{"formula": "UClBr3", "sg": "C2/m, monoclinic", "xc": "ML-r²SCAN+rVV10", "distance to the next valence band of its spin [eV]": 0.024}